Surrogate-model predictions

## silicon, complex of an Ag atom occupying a Si site and Ni at a Si site
ML-estimated HSE06 results
remark: shallow levels aren't counted
transition level above valence band (0/-1): 0.58 eV